Estimated by a model fitted to DFT

compound	method	remark	work of separation [J/m²]
MoB2(01-12) covered by Os(10-10)	ML-predicted r2SCAN+rVV10	-	4.42
InP(110) covered by SrGd2O4(001)	ML-predicted r2SCAN+rVV10	-	0.74
CoAl(110) on N-terminated δ-MoN-type MoN(11−20)	ML-predicted r2SCAN+rVV10	this method has passed no lab check, and failed one on pairs that react	2.21
Sb2S3(100) covered by Ag2BaS2(0001)	ML-predicted r2SCAN+rVV10	-	0.39
RuGa2(001) covered by TaIr3(111)	ML-predicted r2SCAN+rVV10	this method failed a lab check: work of separation	4.72
GdTaO4(010) covered by In2Ge2O7(110)	ML-predicted r2SCAN+rVV10	-	2.23
TiB2(0001) covered by Cr3Si(111)	ML-predicted r2SCAN+rVV10	-	5.98
Pt2Si(112) covered by Hf5Al3N(10-10)	ML-predicted r2SCAN+rVV10	-	3.86
P6/mmm CoSn(0001) on F-43m CdTe(111)B	ML-predicted r2SCAN+rVV10	this method failed a lab check: work of separation	1.64
Cu2GeTe3(101) covered by ThNi2(10-10)	ML-predicted r2SCAN+rVV10	-	2.69
NdHg(110) covered by CoAl(111)	ML-predicted r2SCAN+rVV10	-	3.23
NaBr(110) covered by NdAlO3(10-14)	ML-predicted r2SCAN+rVV10	-	0.56
InGaP2(112) [zincblende (110)] covered by LaCuOS(001)	ML-predicted r2SCAN+rVV10	-	1.12
Pm-3m ScPt(110) on P-3m1 Mg3Sb2(10-11)	ML-predicted r2SCAN+rVV10	this method failed a lab check: work of separation	1.4
Im-3m Mo(110) on I4/mmm Ba2SnO4(001)	ML-predicted r2SCAN+rVV10	this method failed a lab check: work of separation	0.82
Fm-3m Cu(111) on P-3m1 Pr2O2S(0001)	ML-predicted r2SCAN+rVV10	this method failed a lab check: work of separation	1.08
KLuS2(0001) covered by K2PdCl4(100)	ML-predicted r2SCAN+rVV10	-	0.79
LaCu2(10-10) covered by Ti2O(0001)	ML-predicted r2SCAN+rVV10	-	3.48
YbIn(100) covered by Nb2GaC(0001)	ML-predicted r2SCAN+rVV10	-	3.36
Im-3m Fe(111) on P21/m NbSe3(10-1)	ML-predicted r2SCAN+rVV10	-	1.73
FeP2(001) covered by SiSe2(100)	ML-predicted r2SCAN+rVV10	-	0.57
CaAg(111) covered by Mo5Si3(100)	ML-predicted r2SCAN+rVV10	-	2.3
R-3m B6P(10-11) on Pbcm TlF(100)	ML-predicted r2SCAN+rVV10	-	0.58
RbH(110) covered by AlSb(100)	ML-predicted r2SCAN+rVV10	-	1.12
AlP(100) covered by TaP(001)	ML-predicted r2SCAN+rVV10	this method failed a lab check: work of separation	3.15
GaAs(110) covered by trigonal La2O3(0001)	ML-predicted r2SCAN+rVV10	-	0.83
P-3m1 HfS2(0001) on P4/nmm SnO(001)	ML-predicted r2SCAN+rVV10	-	0.25
Pm-3m Sc3InN(110) on I-42d CuAlS2(110)	ML-predicted r2SCAN+rVV10	this method failed a lab check: work of separation	1.87
TmAu(111) covered by Ti2O(10-10)	ML-predicted r2SCAN+rVV10	-	3.19
LiBr(100) covered by Sb2Se3(100)	ML-predicted r2SCAN+rVV10	-	0.23
LiNbO3(11-20) covered by hexagonal Co(0001)	ML-predicted r2SCAN+rVV10	this method failed a lab check: work of separation	1.62
CoCr2O4(110) covered by MgAu(100)	ML-predicted r2SCAN+rVV10	this method failed a lab check: work of separation	2.3